Machine-learning estimates, not calculations

When a N–Li defect pair (N_i–Li_i) in m-hafnia is calculated with estimated HSE06 (remark: shallow levels aren't counted), the (+4/+3) transition level above the valence band is 0.96 eV.

When Bi on Si's site next to a vacancy of C in 4H-SiC in P63mc is calculated with estimated HSE06, the association energy (energy cost of separating the pair) for Fermi energy at the valence band edge is 0.48 eV.

We ran surrogate HSE06 on a W–Ge defect pair (W_Zr–Ge_Zr) in monoclinic zirconium dioxide and found that its association energy (energy cost of separating the pair) for Ge_Zr^{0} + W_Zr^{+1} -> (Ge_Zr–W_Zr)^{+1} is 0.25 eV.